According to ML-r²SCAN + spin-orbit coupling, K2HfSeS2 (Cmcm, orthorhombic) has a conduction spin splitting coefficient α of 0.000 eV Å.
According to ML-r²SCAN + spin-orbit coupling, Fr2Sr5Pa2Ta4O21 (Pc, monoclinic) has a conduction spin splitting coefficient α of 0.125 eV Å.
At the ML-r²SCAN + spin-orbit coupling level, Fr3Sb2Br9 (P-3m1, trigonal) shows a conduction spin splitting coefficient α of 0.000 eV Å.
At the ML-r²SCAN + spin-orbit coupling level, TiCoAg4GeTe7 (C222_1, orthorhombic) shows a conduction spin splitting coefficient α of 0.225 eV Å.